According to ML-r2SCAN, the As impurity in Al at T = 550 K has a free energy change per solute atom on segregation from the bulk to grain boundaries of -0.49 eV.
According to ML-r2SCAN, a H6Si4O5(01-11) slab in #150 has a VBM depth below vacuum of 7.23 eV.